Values estimated by a neural network for possibly hypothetical materials (not calculations):

Calculations on N9H27Ga4 (R-3) with ML-r2SCAN+rVV10 shifted to the HSE06 gap yield a direct absorption coefficient at 589 nm of 0.0 per μm.
Calculations on a neutral Pt vacancy in LaPt2 (Fd-3m) (Pt-rich) with ML-DFT (r2SCAN) yield a net moment change of 0.00 μB.
With ML-DFT (r2SCAN), we obtain for InZnMg6 (#139) an imaginary part of the dielectric constant due to interband transitions at 2 eV of 12.0.
With ML-DFT (r2SCAN), we obtain for RaTa2C2 (#15) an elastic modulus c33 of 221 GPa.
With ML-DFT (r2SCAN), we obtain for Al2ZnMg8 (#71) an elastic modulus c11 of 75 GPa.
Calculations on Ta8Ca2O11 (#139) with ML-DFT (r2SCAN) yield a bulk/shear modulus ratio of 1.75.
Calculations on Pt2Ga5Zn3MnY2 (#157) with ML-DFT (r2SCAN) yield a lattice vibrational free energy at 600 K of -185 meV per atom.
With ML-DFT (r2SCAN), we obtain for AgPt3S4 (R3m) a product of resistivity and mean free path of 37.6 ×10⁻¹⁶ Ω m².